Estimates, from a fitted model

Table. ML-estimated volume per atom [Å³].
K$_{0.95}$Cs$_{0.05}$VCu$_2$S$_4$ is 22.2
HoSeF is 20.8
Ti2Cd2Al2O9 is 11.18
Tb$_{0.3}$Er$_{0.7}$Ge$_5$Sn is 21.0
Eu$_3$Al$_4$Ni$_4$ is 19.08
orthorhombic Mn$_{0.01}$Sn$_{0.99}$C$_7$I$_3$ (space group Pnma, No. 62) is 26.3
Li$_2$Zn(WO$_4$)$_2$ is 11.01
Mn$_4$Ge$_7$ is 14.87
NaMgCrF$_6$ is 12.24
neodymium pyrogermanate (Nd$_2$Ge$_2$O$_7$) is 13.26
SrH$_5$C$_3$SO$_6$ is 10.75
Ba$_3$Ce$_4$Cu$_6$P$_6$O$_{30}$ is 13.03
La$_2$Sc$_3$P$_4$HO$_{18}$ is 12.09
C$_2$H$_8$IO$_4$N$_4$F is 11.00
KRb2Cr2C6N7 is 19.39
monoclinic LaSiH$_9$C$_3$Cl$_2$O (space group P2$_1$/c, No. 14) is 12.61